Approximate values from a learned model for known or invented materials

Formula & Space group & Functional & Result \\
\hline
TlCu$_2$O$_2$ & #74 & ML-r²SCAN shifted to the HSE06 gap & ideal PCE at 0.5 μm absorber thickness (direct transitions only) 13 % \\
TiS$_2$(0001) on CaCrO$_4$(110) & - & ML-r²SCAN+rVV10 & shortest film–substrate distance 2.9 angstrom \\